{"compound": "tetragonal Cs₂LiAgCl₄", "space_group": "#99", "method": "ML-r2SCAN+rVV10 shifted to the HSE06 gap", "refractive index at long wavelengths": 1.69}
{"compound": "TiIn2Ge", "space_group": "I4/mmm", "method": "ML-r2SCAN", "reflectance (450 nm) [%]": 63.4}
{"compound": "triclinic Ba₂Sr₂SnS₅", "space_group": "#2", "method": "ML-r2SCAN shifted to the HSE06 gap", "refractive index at long wavelengths": 2.30}
{"compound": "BaO (100)/Cu₂HgGeS₄ (001) stack", "method": "ML-r2SCAN+rVV10", "interface dipole [eV]": -2.03}